At the ML-RPBE level, the (001) facet of Y2Ag2Ni (Immm) shows an adsorption energy of O by RPBE of -2.36 eV.